A machine-learned model estimated all of the following values to approximate the stated functional; they are not calculations or measurements. Some random noise has been added.

The work of separation (relaxed, with the impurity staying on whichever surface gives the lower energy) obtained with ML-predicted r2SCAN for AgMg(110) deposited over 3.4e14 atoms/cm² of S on In2O3(110) (bixbyite structure) (remark: not checked against measurements) is 1.8 J/m².
For the relaxed separation energy per unit area for V(110) bonded to LiTaO3(10-10) (lithium niobate structure) with 5.7e14 C atoms per square centimetre in between (remark: this method failed a lab check: a work of adhesion's change between two substrates), the ML-predicted r2SCAN+rVV10 value is 1.6 J/m².
The relaxed separation energy per unit area obtained with ML-predicted r2SCAN for Ir(111) on fluorite-type CeO2(111) with B at a coverage of 2/3 ML trapped beneath the film (remark: not checked against measurements) is 2.9 J/m².
The work of separation that ML-predicted r2SCAN assigns to the Pd(111)/polar orthorhombic hafnia-type HfO2(210) interface with a sheet density of 1.4e15 Ti atoms per cm² (remark: not checked against measurements) is 2.8 J/m².
With exchange and correlation described by ML-predicted r2SCAN, the relaxed separation work (lower of the values for leaving the impurity on the film or on the substrate) for an interface holding 3.1e14 C atoms per square centimetre between Ag(001) and ζ-Fe2N-type W2C(111) (remark: not checked against measurements) is 1.6 J/m2.
Here the relaxed film-substrate work of separation for K(110)/FeB-type TiSi(001) with 2.8 O atoms per square nanometre between film and substrate (remark: this method has passed no lab check, and failed one on pairs that react) is given by ML-predicted r2SCAN+rVV10 as 1.25 J/m2.
The relaxed adhesion energy (work per area to split the interface, minimized over which surface keeps the impurity) that ML-predicted r2SCAN+rVV10 assigns to the Pt3Sn(111)/InTaO4(010) (wolframite structure) stack with F at 0.15 monolayer coverage between the layers (remark: this method failed a lab check: a work of adhesion's change between two substrates) is 1.29 J/m².
For the interfacial work of separation (both surfaces relaxed, impurity retained by the one that binds it more strongly) of Pd(111) on rutile-type TiO2(101) with 6.0 atoms/nm² of H trapped beneath the film (remark: this method failed a lab check: a work of adhesion's change between two substrates), ML-predicted r2SCAN+rVV10 yields 1.0 J/m².
In the case of the TiN(001)/sinoite-type Si2N2O(110) boundary decorated with Cl at 4.8 atoms per nm² (remark: this method failed its lab check), the interfacial work of separation from ML-predicted r2SCAN+rVV10 is 0.5 J/m2.
System: a film of Sn(100) on B-ended ScB2(0001) (aluminium diboride structure) with an amount of Cl equivalent to 2/3 ML at the interface (remark: not checked against measurements); functional: ML-predicted r2SCAN; relaxed adhesion energy (work per area to split the interface, minimized over which surface keeps the impurity): 0.09 J/m².
Estimated relaxed interfacial work of separation for ZnO(10-10) (wurtzite structure) coated with W(110), with 8.0 Al atoms per square nanometre at the boundary (remark: this method failed a lab check: a work of adhesion's change between two substrates) (ML-predicted r2SCAN+rVV10): about 2.6 J/m².
When a film of Sn(100) on anti-anatase-type Mo2N(100) with 11.9 atoms of P per square nanometre at the interface (remark: this method has passed no lab check, and failed one on pairs that react) is treated with ML-predicted r2SCAN+rVV10, the relaxed work of separation (impurity left on the energetically preferred surface) is about 0.7 J/m2.
